Machine-learning estimates, not calculations

| formula | symmetry | case | functional | remark | result |
|---|---|---|---|---|---|
| SiGe, ordered as zinc blende (the real alloy is random) | - | S_Ge-O_i pair | surrogate HSE06 | shallow levels aren't counted | ε(+2/0) above the valence band maximum 0.55 eV |
| Hf0.5Zr0.5O2 in hafnia's polar orthorhombic form, with Hf and Zr in alternate (001) planes | - | Ge_Hf substitutional defect as a nearest neighbour of O at an interstitial site | estimated HSE06 | - | binding energy with the Fermi level at the conduction band's bottom 0.2 eV |
| wurtzite ZnO | - | chlorine at an oxygen site next to a Nb_Zn substitution | ML-predicted HSE06 | - | complex binding energy with E_F at mid-gap -1.46 eV |
| HfO2 | P21/c | +3 state of Sc interstitial, monoclinic | surrogate r2SCAN | - | energy barrier for diffusion (excluding formation) 2.26 eV |
| wurtzite GaN | P63mc | Si on Ga's site next to Ta on Ga's site | surrogate HSE06 | shallow levels aren't counted | E(+2/+1) − E_VBM 2.5 eV |
| α-Al2O3 | R-3c | complex of substitutional Ti on the Al sublattice and an extra, interstitial Cu atom | ML-HSE06 | - | binding energy for all-neutral constituents 2.78 eV |
| wurtzite BeO | P63mc | nearest-neighbor pair of a potassium interstitial and substitutional titanium on the beryllium sublattice | surrogate HSE06 | shallow levels aren't counted | +3/+2 level, VBM-referenced 3.22 eV |
| cubic InP | F-43m | first-neighbour pair formed by the P-on-In substitution and the Cu_i defect | ML-predicted HSE06 | shallow levels aren't counted | transition level above valence band (+3/+1) 0.39 eV |
| c-In2O3 | - | pair made of vanadium in an interstitial position and Cu in an interstitial position | ML-HSE06 | - | pairing energy ((Cu_i-vanadium_i)^+ formed from Cu_i^+ + vanadium_i^+ + e⁻, positive = bound) 0.3 eV |
| diamond (C) | - | K at an interstitial site as a nearest neighbour of a single Na interstitial | estimated HSE06 | shallow levels aren't counted | +2/0 level relative to the VBM 4.65 eV |
| α-quartz SiO2 | - | 1NN complex of Li occupying one Si site with a single Sn atom replacing Si | surrogate HSE06 | shallow levels aren't counted | transition level for -2/-3 relative to the VBM 4.32 eV |
| zinc-blende BAs | - | 0 state of substitutional Sr on the B sublattice diffusing with a B vacancy | ML-HSE06 | - | long-range migration barrier 3.98 eV |